These calculated values have been blurred a little, so none is exact.

Evaluating the metastable trap level Et − Ev (2+/3+) for Si on C's site next to interstitial F in 4H-SiC (P63mc) with approximate r2SCAN gives about 0.36 eV.
Estimated metastable trap level Et − Ev (3-/2-) for the (La_{Zr}–Ta_{Hf}) defect complex in ordered Hf0.5Zr0.5O2 (Pc, monoclinic, atomically ordered alloy) (approximate PBE0): 5.35 eV.
With the approximate PBE0 functional, the metastable trap level Et − Ev (3-/2-) for the (C_{O}–Mg_{Hf}) defect complex in monoclinic HfO2 (P2_1/c, monoclinic) works out to 4.15 eV.
Our approximate HSE06 estimate of the metastable trap level Et − Ev (0/+) for Zr on Si's site next to interstitial K in α-quartz SiO2 (P3221) is 6.86 eV.
System: Cl on O's site next to interstitial H in monoclinic ZrO2 (P21/c); functional: approximate HSE06; metastable trap level Et − Ev (+/2+): 4.8 eV.
